Learned estimates of DFT results for known or invented materials (not simulated directly).

| compound | space group | case | theory | remark | result |
|---|---|---|---|---|---|
| HgxCd1−xSe (x = 0.125)/Hg0.125Cd0.6875Mg0.1875Se heterostructure on a (110) GaSb substrate | - | - | ML-HSE06+SOC | this method failed a lab check | VBO (Hg0.125Cd0.875Se relative to Hg0.125Cd0.6875Mg0.1875Se) 0.1 eV |
| CaNi4Ga | F-43m | (100) surface | ML-DFT-PBEsol | - | specific surface energy 1.5 J/m2 |
| film of Pt3Si on 3C-SiC(001) | - | - | ML-r2SCAN with HSE06 band edges | this method failed a lab check | n-type SBH 0.6 eV |
| MgScGaCl6 | P-31c | - | ML-HSE06 with spin-orbit coupling where it matters, averaged at 300 K, over all directions | - | avg. m_h* at the HSE06 level 0.8 m0 |
| Ba2Se3 | I41/amd | Au(i) | ML-r2SCAN with HSE06 band edges | further charges may be stable | charge-state transition level (1+/0) referenced to the VBM 1.4 eV |
| film of WC on AlGaSb2(001) | - | - | ML-DFT-r2SCAN | - | areal energy density of the interface 2.4 J/m2 |
| AgNb3O8 | C2/m | - | ML-DFT-r2SCAN | - | electronic dielectric constant 5.3 |
| Si26As9Sb33S32 glass | - | - | ML-DFT-HSE06 | a learned potential made the glass | predicted electronic band gap ignoring tail states 1.7 eV |
| Sc5PSe5 | C2/m | - | ML-r2SCAN+rVV10 | - | shear modulus of elasticity 54 GPa |
| Ti9Ge7 | I-42m | - | ML-DFT-r2SCAN | - | shear modulus of elasticity 80 GPa |
| Ga23Ge50Se27 glass | - | - | ML-r2SCAN+rVV10 | a learned potential made the glass | formation energy per atom (E_form) -0.1 eV per atom |
| Fe | Pm-3n | (100) surface plane | ML-DFT-r2SCAN | - | E_ads(F) from r2SCAN -1.4 eV |